ML-r²SCAN+rVV10 gives GaZnMgSbTe₂ in Pmn2₁ a modulus of rigidity of 21.2 GPa. ML-r²SCAN with hybrid band edges gives the a-Ti₀.₇Zr₀.₃O₁.₄₅N₀.₃₆–Si interface (remark: a learned potential made the glass; this method failed a lab check) a conduction-band offset ΔEc (insulator relative to the semiconductor) of 0.01 eV.